Estimates only: a machine-learned model predicted what each named method would give, and no value below is a calculation or measurement. Some random noise has been added.

Using ML-DFT (r2SCAN), we find that the interface segregation energy (lowest-energy interface site minus semiconductor bulk site) for Bi substituting for Si at the boundary between SiGe(110) and a film of Hf2Cu (relaxed from COD 1524980) (remark: an idealized interface) is -1.25 eV.
The interface segregation energy (lowest-energy interface site minus semiconductor bulk site) for interstitial W at the SiGe(100) face beneath a layer of Ru (remark: an idealized interface), according to ML-DFT (r2SCAN), is -2.7 eV.
For reference, the ML-DFT (r2SCAN) dopant segregation energy (best interface site relative to the semiconductor interior, negative if the interface is preferred) for a single Zr interstitial at the Si(100) face beneath a layer of Nb3Ge (remark: an idealized interface) is -3.2 eV.
If ML-DFT (r2SCAN) is used for vanadium at an interstitial site at an interface site in the MoNi4/Si(111) stack (remark: an idealized interface), the resulting solute segregation energy (energy with the dopant at its preferred interface site less that with it in the semiconductor) is -2.4 eV.
In the ML-DFT (r2SCAN) description of interstitial B sitting between the a-PrYO3 film and the Ge(100) surface (remark: an idealized interface; a learned potential made the glass), the dopant segregation energy (positive if the dopant prefers the semiconductor interior to every interface site) is -3.20 eV.
Here the dopant segregation energy (best interface site relative to the semiconductor interior, negative if the interface is preferred) for one vanadium atom in an interstitial position at an interface site in the IrGa (relaxed from COD 1523837)/Si(110) stack (remark: an idealized interface) is given by ML-DFT (r2SCAN) as about -1.67 eV.
For a system consisting of the PdGa5/Si(100) interface with the Fe interstitial (remark: an idealized interface), the ML-DFT (r2SCAN) dopant segregation energy (best interface site relative to the semiconductor interior, negative if the interface is preferred) is about -2.10 eV.
Checked the ML-DFT (r2SCAN) bulk-to-interface segregation energy for Sn at a site normally held by Si at the buried interface of ReSi-covered Si(111) (remark: an idealized interface) and got about -0.54 eV.
For the Be_Si substitutional defect at the buried interface of Au2Ga-covered Si(100) (remark: an idealized interface), the segregation energy (dopant energy at the best interface site minus that inside the semiconductor) expected from ML-DFT (r2SCAN) is about -1.3 eV.
Note that the ML-DFT (r2SCAN) energy of segregation (dopant at the optimal interface site minus dopant in the semiconductor) for the Co interstitial in the interfacial region of Ti/SiGe(100) (remark: an idealized interface) is -2.52 eV.
